Estimated by a model fitted to DFT

Crystal, Symmetry, Case, Functional, Binding energy of the 0 complex [eV]
BN, F-43m, "nearest-neighbor pair of an extra, interstitial nickel atom and oxygen on the nitrogen site", surrogate HSE06, 1.82